crystal & functional & remark & modulus of elasticity [GPa] \\
\hline
amorphous Si$_{15}$Te$_{85}$ & ML-r²SCAN+rVV10 & a learned potential made the glass & 17.5 \\
amorphous Ni$_{39}$W$_{16}$B$_{45}$ & ML-r²SCAN & a learned potential made the glass; the modulus is about 15% above a fully relaxed glass's & 214 \\
amorphous 58.2HfO$_{2}$·21.2Al$_{2}$O$_{3}$·20.6TiO$_{2}$ & ML-r²SCAN+rVV10 & a learned potential made the glass & 149 \\
amorphous Al53Y47 oxynitride with 50% N & ML-r²SCAN+rVV10 & a learned potential made the glass & 136 \\
amorphous Al$_{0.43}$Si$_{0.3}$Ga$_{0.27}$O$_{0.66}$N$_{0.66}$ & ML-r²SCAN+rVV10 & a learned potential made the glass & 169 \\
amorphous Si$_{0.8}$Mg$_{0.2}$O$_{0.72}$N$_{0.72}$ & ML-r²SCAN+rVV10 & a learned potential made the glass & 157 \\
amorphous 51HfO$_{2}$·32BaO·17TiO$_{2}$ & ML-r²SCAN+rVV10 & a learned potential made the glass & 83 \\
amorphous Ta$_{29}$Si$_{51}$Se$_{20}$ & ML-r²SCAN+rVV10 & a learned potential made the glass & 105 \\
amorphous Al$_{0.59}$Si$_{0.41}$O$_{1.24}$N$_{0.31}$ & ML-r²SCAN+rVV10 & a learned potential made the glass & 143 \\
amorphous Ir$_{36}$Zr$_{30}$Cu$_{17}$Al$_{17}$ & ML-r²SCAN & a learned potential made the glass; the modulus is about 15% above a fully relaxed glass's & 120 \\
amorphous In$_{21}$S$_{79}$ & ML-r²SCAN+rVV10 & a learned potential made the glass & 22.1 \\
amorphous 65.2HfO$_{2}$·27.8SrO·7P$_{2}$O$_{5}$ & ML-r²SCAN+rVV10 & a learned potential made the glass & 94 \\